Machine-learning estimates, not calculations

cubic PdGa (110)/tetragonal SnO₂ (110) junction | ML-r²SCAN+rVV10 (remark: this method failed a lab check: work of separation) | work of separation: 1.6 J/m²
cubic CsCl (110)/cubic Rb₂O (111) junction | ML-r²SCAN+rVV10 | work of separation: 0.3 J/m²
cubic K (110)/rhombohedral PdCoO₂ (011̄2) junction | ML-r²SCAN+rVV10 | work of separation: 1.2 J/m²
hexagonal YGa₂ (101̄1)/orthorhombic Sn₂S₃ (001) junction | ML-r²SCAN+rVV10 (remark: this method failed a lab check: work of separation) | work of separation: 1.2 J/m²
tetragonal MnPt (110)/cubic CoGa (110) junction | ML-r²SCAN+rVV10 | work of separation: 3.7 J/m²
cubic LaPd₃ (111)/tetragonal Bi₂O₂Te (112) junction | ML-r²SCAN+rVV10 (remark: this method failed a lab check: work of separation) | work of separation: 1.8 J/m²
SrHfO₃ (001)/Al (111) interface | ML-r²SCAN+rVV10 (remark: this method failed a lab check: a work of adhesion's change between two substrates) | work of separation: 1.2 J/m²
rhombohedral SnSb₂Te₄ (0001)/trigonal BaMg₂P₂ (0001) junction | ML-r²SCAN+rVV10 | work of separation: 0.6 J/m²
hexagonal CdBr₂ (0001)/tetragonal NdOBr (001) junction | ML-r²SCAN+rVV10 | work of separation: 0.2 J/m²
rhombohedral Ti₈C₅ (011̄2)/tetragonal RuO₂ (101) junction | ML-r²SCAN+rVV10 | work of separation: 4.4 J/m²
orthorhombic CaZrO₃ (001)/orthorhombic PrScO₃ (100) junction | ML-r²SCAN+rVV10 | work of separation: 2.8 J/m²
I4/mmm Y2BiO2(101) on P63/mmc AuSn(0001) | ML-r²SCAN+rVV10 | work of separation: 1.5 J/m²
Pm-3m SmRh(110) on P6/mmm YB2(10-11) | ML-r²SCAN+rVV10 | work of separation: 2.7 J/m²
hexagonal YCu₅ (0001)/tetragonal HfO₂ (001) junction | ML-r²SCAN+rVV10 (remark: this method failed a lab check: work of separation) | work of separation: 1.6 J/m²
cubic YIr₂ (110)/cubic YPtSb (110) junction | ML-r²SCAN+rVV10 (remark: this method failed a lab check: work of separation) | work of separation: 2.9 J/m²
trigonal Ta₂C (0001)/tetragonal CaMoO₄ (101) junction | ML-r²SCAN+rVV10 (remark: this method failed a lab check: work of separation) | work of separation: 1.4 J/m²
cubic SrMg (100)/cubic VH₂ (111) junction | ML-r²SCAN+rVV10 | work of separation: 1.3 J/m²
tetragonal AgAlTe₂ (110)/tetragonal Rb₂HgO₂ (110) junction | ML-r²SCAN+rVV10 | work of separation: 0.3 J/m²
I4mm Pb2ZrTiO6(110) [perovskite (100)] on Fm-3m CsF(100) | ML-r²SCAN+rVV10 | work of separation: 1.7 J/m²
P-43m Cu3NbS4(110) on Pnma CaZrO3(100) | ML-r²SCAN+rVV10 | work of separation: 1 J/m²
cubic TaC (100)/cubic VTc (111) junction | ML-r²SCAN+rVV10 | work of separation: 3.2 J/m²
Im-3m Mo(100) on Immm LiC(011) | ML-r²SCAN+rVV10 (remark: this method failed a lab check: work of separation) | work of separation: 2.4 J/m²
orthorhombic Bi₂GeO₅ (100)/tetragonal Cu₂ZnSnS₄ (001) junction | ML-r²SCAN+rVV10 | work of separation: 0.9 J/m²
cubic VRh₃ (100)/trigonal CaCd₂P₂ (0001) junction | ML-r²SCAN+rVV10 (remark: this method failed a lab check: work of separation) | work of separation: 2.2 J/m²